Output of a DFT surrogate for real and hypothetical materials

rhombohedral MnRh4Ga3 (R-3m)
functional: ML-r²SCAN
plasma frequency ω_p: 4.14 eV